These calculated values have been blurred a little, so none is exact

## rhombohedral perovskite LAO, Ca–Mg complex (Ca_{La}–Mg_{Al})
approximate DFT-HSE06 results
E_bind (energy released on pairing) for neutral pair from neutral constituents: 0.8 eV

## ferroelectric orthorhombic hafnia, C–Ta complex (C_{O}–Ta_{Hf})
approximate DFT-HSE06 results
remark: some electrons of C_O–Ta_Hf(-7) may be the host's own; C_O–Ta_Hf(-7) may not be converged; some electrons of Ta_Hf(-5) may be the host's own; Ta_Hf(-5) may not be converged
E_bind (energy released on pairing) for (C_{O}–Ta_{Hf}) (q = -7) from C_{O} (q = -2) + Ta_{Hf} (q = -5): -0.79 eV

## α-Al2O3 (R-3c), Mg on Al's site next to interstitial H
approximate DFT-HSE06 results
E_bind (energy released on pairing) for (Mg_{Al}–H_{i}) (q = 0) from Mg_{Al} (q = -1) + H_{i} (q = +1): 0.7 eV

## β-Ga2O3 (C2/m), Zr on Ga's site next to a vacancy of Ga
approximate DFT-HSE06 results
remark: the host may rearrange around Zr_Ga–v_Ga(+1); Zr_Ga–v_Ga can rearrange into a lower defect; v_Ga can rearrange into a lower defect
E_bind (energy released on pairing) for (Zr_{Ga}–V_{Ga}) (q = +1) from Zr_{Ga} (q = +1) + V_{Ga} (q = 0): 0.83 eV